Machine-learning estimates, not calculations

ML-predicted HSE06 predicts that Au on Si's site next to Si on C's site in 4H-SiC (space group P63mc) has a binding energy (positive if they attract) (Au_Si(0) + Si_C(+1) → Au_Si–Si_C(+1)) of 2.27 eV.
ML-predicted HSE06 predicts that the Li–Re complex (Li_Hf–Re_Hf) in polar orthorhombic HfO2 (space group Pca21) has a binding energy (positive if they attract) (Li_Hf(-3) + Re_Hf(+1) → Li_Hf–Re_Hf(-2)) of 0.77 eV.
ML-HSE06 gives the C–Mn complex (C_i–Mn_i) in diamond cubic Si (space group Fd-3m) a binding energy (positive if they attract) (Fermi level at the valence band's top) of 1.4 eV.
estimated HSE06 predicts that As on O's site next to interstitial N in beta-Ga2O3 (space group C2/m) has a binding energy (positive if they attract) (Fermi level at mid-gap) of 1.05 eV.